A fitted model's guesses for materials that may not exist:

Compound & Space group & Method & Stiffness coefficient c$_{13}$ [GPa] \\
\hline
FeSnPO6 & P42nm & ML-r2SCAN+U & 148 \\
Al$_{13}$In$_{5}$ & P$\bar{3}$m1 & ML-r²SCAN & 52 \\
In$_{5}$CrC$_{6}$ & C2/m & ML-r²SCAN & 49 \\
SrNb$_{5}$O$_{8}$ & P4/m & ML-r²SCAN & 114 \\
Ga$_{6}$Pt$_{2}$Au & P$\bar{3}$1m & ML-r2SCAN+rVV10 & 94 \\
Zr$_{6}$Sc$_{24}$B$_{3}$S$_{9}$O$_{10}$ & Aea2 & ML-r²SCAN & 74 \\
RbNaTe$_{5}$ & Cm & ML-r²SCAN & 11 \\
SrEu$_{2}$Si$_{3}$SO$_{8}$ & P$\bar{4}$2$_{1}$m & ML-r²SCAN & 55 \\
Ca$_{2}$Cd$_{3}$Ge$_{2}$Se$_{9}$ & R3 & ML-r2SCAN+rVV10 & 27 \\
Cu7Zn4Ge & P-1 & ML-r²SCAN & 92 \\
Tm2CuB4O10 & P2_1/c & ML-r²SCAN & 123 \\
Sr$_{2}$FeAs$_{2}$ & Ibam & ML-r²SCAN & 30 \\
GaSeCl$_{7}$ & P1 & ML-r2SCAN+U+rVV10 & 7 \\
CdCN$_{3}$H$_{6}$I$_{3}$ & C2/c & ML-r2SCAN+rVV10 & 9 \\
C10H12O3La2 & P1 & ML-r2SCAN+rVV10 & 20 \\
Sr$_{3}$Y$_{2}$Bi$_{5}$Au$_{2}$ & C2/m & ML-r2SCAN+rVV10 & 29 \\